Q: What does ML-r2SCAN give for RhV2Ge4 (Amm2, No. 38)?
A: The bulk modulus K is 133 GPa.

Q: What does ML-r2SCAN give for Cd3Al2Ge3O12 (Ia-3d, No. 230)?
A: The bulk modulus K is 168 GPa.